Task: estimate the ML-r²SCAN with HSE06 band edges result for the Pb/O-terminated diamond(100) metal-semiconductor junction (remark: this method failed a lab check).
Answer: Schottky barrier to the conduction band 3.28 eV

Task: estimate the ML-r²SCAN with HSE06 band edges result for the Ru2B3/c-BN(110) metal-semiconductor junction (remark: this method failed a lab check).
Answer: Schottky barrier to the conduction band 2.83 eV